{"formula": "V5Ni21Bi2B10", "sg": "I-42m", "xc": "ML-r2SCAN", "bulk modulus [GPa]": 215}
{"formula": "Ba6Mg2NiTe3O18", "sg": "P21/c", "xc": "ML-r2SCAN+U", "predicted band gap [eV]": 3.15}
{"formula": "Y3AsS2", "sg": "Immm, orthorhombic", "xc": "ML-r2SCAN+rVV10", "remark": "without LO-TO splitting", "highest zone-center phonon frequency [cm-1]": 271}
{"formula": "Th2SeS3", "sg": "C2/m, monoclinic", "case": "V_S center", "xc": "ML-DD-RSH-CAM", "remark": "further charges may be stable", "transition level above valence band (+1/0) [eV]": 2.56}